Estimates, from a fitted model

For each compound: ML-estimated band gap [electronvolts]; ML-estimated volume per atom [Å³]; ML-estimated room-temperature thermal conductivity [W/(m K)]; ML-estimated polycrystalline bulk modulus [gigapascals]; ML-estimated Debye temperature Θ_D [K]
RuW2O8 = 1.34 13.86 4.72 113 349
monoclinic Gd2O2.98Se0.02 (C2/m, No. 12) = 5.25 14.95 2.65 134 363
Bi2Se0.94Te2.06 = 0.25 32.4 1.00 38.4 166
C0.95La0.05Br4 = 3.24 31.7 1.02 7.7 117
FeP0.85W0.15S = 0.17 13.28 11.4 155 666
Sr0.5Ba1.224H2.447Cl = 3.31 19.88 1.57 33.4 268
Lu2Ge2S7 = 2.74 22.8 1.88 52 257
NiAs0.26P1.74O6 = 4.58 11.49 4.22 84 558